Estimates, from a fitted model

For each compound: ML-estimated static dielectric constant; ML-estimated fundamental gap [eV]; ML-estimated thermal conductivity [W/(m K)]; ML-estimated optical dielectric constant; ML-estimated melting temperature T_m [K]
Sc3Al0.2Ga0.8O6: 13.8 5.82 6.5 3.93 2299
Fe2W3O8: 14.6 1.10 5.3 5.7 1667
Ga0.4Si0.6: 24.2 0.89 9 18.4 773
chlorine pentafluoride (No. 36): 4.07 5.11 1.1 2.34 161
Sr0.39Ca0.61FeO2: 16.8 1.89 3.3 4.75 1808
YbCr0.75Tm0.25O3: 18.7 2.65 3.7 4.71 2350
SiV4S8: 12.6 0.47 2.2 11.3 1634
SrTeSe2O8: 11.1 3.72 1.2 3.52 987
AgSb3Cl16: 5.2 2.21 0.9 3.44 372
DyMgPO: 16.8 2.26 4.4 6.5 2197
Ba2YbNb0.91Ta0.09Ce0.018O6.04: 34.3 3.88 2.9 4.28 2527
Dy3Zn9As4P3O19: 10.8 3.37 2.0 3.94 1474
AgGaMoWO8: 13.5 2.93 1.4 4.65 1143
LaNdO3: 28.7 5.06 2.2 4.35 2478
Ag0.25Na0.75BiW2O8: 32.7 3.17 1.4 4.97 1220
Sc2FeSe4: 14.3 1.25 2.5 7.5 1604
RbTa3O8: 37.0 4.01 2.5 3.92 1958
Ag2F5Y: 10.2 4.41 1.0 2.55 953
SbNO: 13.1 2.59 5.9 5.00 858
K0.85H0.15BaYSi2O7: 10.1 6.27 1.6 2.88 1782
ordered GaSb0.75P0.25: 15.1 0.94 7.9 13.0 1049
TiBeCd2C2O9: 17.1 3.83 2.0 3.57 1254
PrFe0.2Mn0.8PO: 21.0 0.53 2.7 9.3 1725
Ba2La0.036NbInS4.84O1.21: 24.1 1.87 0.9 6.2 1402